Estimates, from a fitted model

For each compound: ML-estimated bulk modulus [GPa]; ML-estimated shear modulus [gigapascals]; ML-estimated thermal conductivity [W/(m K)]; ML-estimated hardness [GPa]; ML-estimated enthalpy of formation ΔH_f [eV/atom]
Er<sub>3</sub>ScN | 78 51 12 3.60 -0.82
KVSe2 | 43 23.5 1.9 2.26 -1.11
AlTlPbClF<sub>5</sub> | 33 17.4 0.76 1.59 -2.65
Mo<sub>3</sub>Sb<sub>5.1</sub>Te<sub>1.9</sub> | 110 63 4.3 4.66 -0.19
AgReO<sub>3</sub> | 190 66 5.2 7.0 -1.20
LiTb<sub>0.7</sub>Sm<sub>0.3</sub>O<sub>2</sub> | 110 57 2.2 5.5 -3.18
CaBi | 36 19.6 25 1.19 -0.88
DyH<sub>3</sub> | 90 55 6.5 6.7 -0.63
Zn<sub>2</sub>P | 69 36.2 4.1 3.37 -0.25
La<sub>2</sub>(SO<sub>4</sub>)<sub>3</sub> | 57 26.6 2.6 3.58 -2.43
PrCo7S12 (#12) | 100 53 3.1 6.6 -0.72
Mo<sub>0.36</sub>Nb<sub>0.64</sub>Se<sub>2</sub> | 50 28.4 4.8 3.30 -0.88
Cs<sub>1.95</sub>Li<sub>0.05</sub>Mn<sub>2</sub>O<sub>7</sub> | 19 7.6 1.2 2.13 -1.58
HoTiO3 | 170 74 3.1 11.6 -3.59
Co0.9Ga0.1H2BrO5 | 34 20.2 1.7 2.76 -0.67
ErAsO<sub>4</sub> | 140 62 9 6.6 -2.72
Cd<sub>0.84</sub>Zn<sub>0.16</sub>O | 150 49.1 4.1 4.32 -1.39
Ca(RuAs<sub>3</sub>)<sub>4</sub> | 130 68 3.5 7.6 -0.44
SmCo2Te0.2Zn9.8 | 100 53 24 5.2 -0.28
Dy0.15Sc0.85PbO3 (Pnma) | 130 60 1.5 7.0 -2.53
KOsO3 | 140 67 8 6.9 -1.47
GdH<sub>7</sub>C<sub>2</sub>Se<sub>0.08</sub>S<sub>0.92</sub>O<sub>8</sub> | 41 16.4 1.6 1.80 -1.46
GdAl<sub>4</sub>Ir | 120 71 11 6.4 -0.72
Bi<sub>4</sub>Ga<sub>3</sub>Se<sub>2</sub>H<sub>3</sub>O<sub>16</sub> | 64 30.2 1.2 3.77 -1.39
LaNbS4 | 67 27.5 1.3 2.67 -1.64
Sn(Mo<sub>3</sub>Te<sub>4</sub>)<sub>2</sub> | 45 18.1 1.6 2.47 -0.29
Bi6FeO12Yb | 74 33.6 1.3 4.24 -1.64
MnGa<sub>3</sub>Hg<sub>2</sub> | 65 28.3 14 2.11 -0.08
Al2Ho2O7Sr | 180 111 3.5 12.8 -3.66
MnGe<sub>0.8</sub>Si<sub>0.2</sub> | 120 71 4.0 6.6 -0.21
P<sub>3</sub>Pd<sub>0.9</sub>Pt<sub>0.1</sub> | 120 59 6.8 8.7 -0.37
SrZn(SiO3)2 | 100 58 2.9 7.8 -3.02